Surrogate-model predictions

ML-estimated r²SCAN+rVV10 run on cubic Cu3Au(110) covered by tetragonal TiAl3(001) finished: work of separation (WoS) = 3.5 J m⁻²